Estimated by a model fitted to DFT

estimated HSE gives H_i-Na_i in quartz (SiO2) (P3_221, no. 154) a binding energy (positive if they attract) (Fermi level at mid-gap) of -0.71 eV.
estimated HSE gives Hf on Sn's site next to Zn on Sn's site in rutile SnO2 (P42/mnm) a binding energy (positive if they attract) (Fermi level at the valence band's top) of 0.32 eV.
ML-HSE predicts that Zn on Mg's site next to a vacancy of Mg in MgO (Fm-3m) has a binding energy (positive if they attract) (between neutral defects) of 1.32 eV.
surrogate HSE gives Ti on Ga's site next to a vacancy of As in zinc-blende GaAs (F-43m) a binding energy (positive if they attract) (Fermi level at the conduction band's bottom) of 0.8 eV.